Machine-learning estimates, not calculations

We ran estimated HSE06 on Br on O's site next to interstitial vanadium (V, which isn't a vacancy) in monoclinic HfO2 [P21/c] and found that its pair binding energy for Br_O (q = +1) + vanadium_i (q = -1) ⇌ (Br_O–vanadium_i) (q = 0) (positive means attraction) is 0.74 eV. We ran estimated HSE06 on a complex of an interstitial nickel atom and an interstitial nickel atom in 4H-SiC and found that its pair binding energy for Ni_i (q = +1) + Ni_i (q = +1) ⇌ (Ni_i–Ni_i) (q = +2) (positive means attraction) is -0.01 eV.